A fitted model's guesses for known or invented materials

formula & theory & remark & electron barrier from GaAs into GaAs0.3125P0.4375Sb0.25 [eV] \\
\hline
gallium arsenide/GaAs0.3125P0.4375Sb0.25 heterostructure grown on GaAs(001) & ML-HSE06 + SOC & this method failed a lab check & 0.29 \\